In place of calculations or measurements, all entries below give a machine-learned model's estimate of what the named method would yield. Some random noise has been added.

Next is Na(110) on rock salt-type TaN(001) with 4.3e14 atoms/cm² of Mg where the two meet (remark: this method has passed no lab check, and failed one on pairs that react), where estimated r2SCAN+rVV10 puts the separation energy per unit area (after relaxation, impurity kept on the side that minimizes the energy) at 1.2 J/m2.
The binding energy (cost of moving the two defects far apart, all species neutral) for La on the Si sublattice next to an extra S atom between lattice sites in Si (Fd-3m), according to estimated HSE06, is 2.0 eV.
For the bulk-to-interface segregation energy of an interstitial N atom at the Hf5Ge3/SiGe(001) interface (remark: an idealized interface), estimated r2SCAN yields -2.8 eV.
Next is Te on the Si sublattice at the junction of Bi and Si(001) (remark: an idealized interface), where estimated r2SCAN puts the best-site segregation energy at -1.79 eV.
Question: For Nb at an interstitial site directly beside an extra Zn atom between lattice sites in SiGe, ordered as zinc blende (the real alloy is random) (remark: all defects neutral), what is the binding energy in estimated HSE06? Answer: 0.73 eV.
For an interface between La3Se4 and Ge(001) containing the Hf_i defect (remark: an idealized interface), estimated r2SCAN gives the segregation energy as about -2.00 eV.
Entry for the nearest-neighbour pair of the Ti-on-Be substitution and a single O vacancy in BeO (P63mc): estimated HSE06 pairing energy (isolated neutral defects minus neutral pair, positive if bound) = about -0.02 eV.
Evaluating the neutral binding energy (referenced to the two isolated neutral defects, positive if pairing is favoured) for a single Cu interstitial trapped at an empty O lattice site in bixbyite In2O3 with estimated HSE06 gives 1.3 eV.
